# Properties predicted by machine learning for known or invented materials (not first-principles results)

| compound | space group | method | Debye temperature [K] |
|---|---|---|---|
| BaIr2As2 | I4/mmm | ML-r²SCAN | 252 |
| Ta<sub>3</sub>Ge (tantalum germanide) | Pm-3n, no. 223 | ML-r²SCAN | 259 |